# Learned estimates of DFT results for real and hypothetical materials

BaPd₃Ag (Pm3̄m, #221) was studied in ML-r²SCAN, where its plasmonic FOM (−Re ε/Im ε) at 633 nm equals 0.02.
Be8Hg5Bi12As4 (C2/m) was studied in ML-r2SCAN+rVV10, where its plasmonic FOM (−Re ε/Im ε) at 633 nm equals 0.07.
Ti₂Nb₂Ir (I4/mmm, #139) was studied in ML-r²SCAN, where its plasmonic FOM (−Re ε/Im ε) at 633 nm equals 0.28.
Au7Ga2Al2 (P-1) was studied in ML-r²SCAN, where its plasmonic FOM (−Re ε/Im ε) at 633 nm equals 0.77.
W2FeY (P4/mmm) was studied in ML-r²SCAN, where its plasmonic FOM (−Re ε/Im ε) at 633 nm equals 0.06.
Within ML-r²SCAN, Mg₂Ni₈Bi (C2/m, #12) is found to have a plasmonic FOM (−Re ε/Im ε) at 633 nm of 0.47.
Within ML-r²SCAN, PtNi₄Au (Pmmm, #47) is found to have a plasmonic FOM (−Re ε/Im ε) at 633 nm of 0.71.
Within ML-r²SCAN, Al2Fe7CuNi19Pt14 (Cmmm) is found to have a plasmonic FOM (−Re ε/Im ε) at 633 nm of 0.29.
MgIrZnSi (P6₃mc, #186) was studied in ML-r²SCAN, where its plasmonic FOM (−Re ε/Im ε) at 633 nm equals 0.00.
Mn2Pd3Cu (Pmmm) was studied in ML-r²SCAN, where its plasmonic FOM (−Re ε/Im ε) at 633 nm equals 0.07.
Within ML-r²SCAN, Ca6Zn9Ag4B (P31m) is found to have a plasmonic FOM (−Re ε/Im ε) at 633 nm of 0.88.
Within ML-r²SCAN, BaAl₃CuAu₈ (P1, #1) is found to have a plasmonic FOM (−Re ε/Im ε) at 633 nm of 0.68.
Within ML-r²SCAN, ZrRu2IrY2Al3 (Amm2) is found to have a plasmonic FOM (−Re ε/Im ε) at 633 nm of 0.07.
CaRh₂Ga (P4/mmm, #123) was studied in ML-r²SCAN, where its plasmonic FOM (−Re ε/Im ε) at 633 nm equals 0.15.
Sc2Zn2InGaFe24 (Amm2) was studied in ML-r²SCAN, where its plasmonic FOM (−Re ε/Im ε) at 633 nm equals 0.17.
FePd₂Al₄ (C2/m, #12) was studied in ML-r²SCAN, where its plasmonic FOM (−Re ε/Im ε) at 633 nm equals 0.11.